# Machine-learning estimates for known or invented materials (not calculations)

crystal & symmetry & method & density ρ [g/cm^3] \\
\hline
Rb3In2Sb3 & Cmcm & ML-r²SCAN+rVV10 & 4.7 \\